Estimates, from a fitted model

# ML-estimated work function [eV]; ML-estimated Debye temperature [kelvin]; ML-estimated average volume per atom [Å³ per atom]; ML-estimated heat of formation [eV/atom]
RuCs$_2$Br$_6$ 5.1 110 33.7 -1.23
ErOBr 5.3 230 20.0 -3.28
Pt$_2$Zr (space group P4/nmm, no. 129) 4.6 247 17.04 -1.01
Gd$_3$Si$_2$ 3.1 271 24.9 -0.80
Pt$_2$Fe$_3$Ta 4.6 344 13.88 -0.34
YAg$_3$S$_3$ 4.9 216 20.9 -0.93
Co$_6$Y 3.9 368 13.59 -0.14
CuBi(PS3)2 5.3 233 21.4 -0.33